Source of all values: a machine-learned model estimating the named method's output, not calculations or measurements. Some random noise has been added.

Within the ML-estimated HSE06 hybrid DFT approximation, the complex binding energy (neutral pair from neutral constituents, energy cost of separating the pair) for F(P)–Br(P) in 3C-gallium monophosphide takes the value about 1.32 eV.
The ML-estimated HSE06 hybrid DFT number for the association energy (neutral defects, isolated defects minus complex) of a vanadium interstitial paired with a Br atom occupying an O lattice site in beta-Ga₂O₃ is about -1.7 eV.
[ML-estimated HSE06 hybrid DFT] The pairing energy for neutral defects (positive = bound) for Ge-site Co neighboring Ge-site Pt in α-quartz germania (P3121) is about 2.2 eV.
The value we adopt for the ML-estimated HSE06 hybrid DFT association energy (neutral pair from neutral constituents, positive = bound) of the vacancy–tin complex (Va_{N}–Sn_{Si}) in sinoite (disilicon dinitride oxide) is 2.9 eV.
ML-estimated HSE06 hybrid DFT | Sb replacing Si paired with a H interstitial (Sb_Si–H_i) in sinoite (disilicon dinitride oxide) | binding energy Eb (positive if bound) for neutral defects | 1.6 eV
Modelling interstitial Cl next to interstitial H in hexagonal La2O3 (P-3m1) with ML-estimated HSE06 hybrid DFT, one finds that the pairing energy for neutral pair from neutral constituents (positive if bound) is 3.2 eV.
Here the complex binding energy (energy released on pairing) for neutral defects for the Na-Sn pair (Na_La–Sn_La) in rhombohedral perovskite LaAlO₃ is given by ML-estimated HSE06 hybrid DFT as about 3.32 eV.
Note on a ruthenium–fluorine defect pair (Ru(i)–F(i)) in zinc blende ZnS (F-43m): association energy (energy released on pairing) for neutral defects with ML-estimated HSE06 hybrid DFT is about 3.7 eV.
The entry for the arsenic–antimony complex (AsP–SbP) in zincblende gallium phosphide (F$\bar{4}$3m) records the ML-estimated HSE06 hybrid DFT binding energy (neutral pair from neutral constituents, positive means attraction) as about 0.39 eV.
The ML-estimated HSE06 hybrid DFT number for the binding energy Eb (positive = bound) for neutral pair from neutral constituents of Te on As's site next to interstitial Ta in cubic BAs (F-43m) is 0.1 eV.
For the V$_{\mathrm{N}}$-Ru$_{\mathrm{i}}$ complex in hexagonal BN, the E$_{b}$ (neutral pair from neutral constituents, positive means attraction) expected from ML-estimated HSE06 hybrid DFT is about 5.1 eV.
For a niobium–niobium defect pair (Nb_La–Nb_La) in hexagonal lanthana (P-3m1), ML-estimated HSE06 hybrid DFT gives the binding energy (positive if they attract) (between neutral defects) as about 0.18 eV.
ML-estimated HSE06 hybrid DFT predicts the binding energy of the complex (neutral pair from neutral constituents, energy cost of separating the pair) for interstitial B next to interstitial vanadium in Cu2O (Pn-3m) to be 1.34 eV.
